ML-r2SCAN predicts that the (100) surface of Al3Ni (Pm-3n) has a r²SCAN adsorption energy of NH<sub>3</sub> of -1.0 eV.
ML-r²SCAN with HSE06 band edges predicts that Nb on W's site in Li2W2O7 (P-1) (remark: further charges may be stable) has an acceptor level (−/0) above E<sub>v</sub> of 1.6 eV.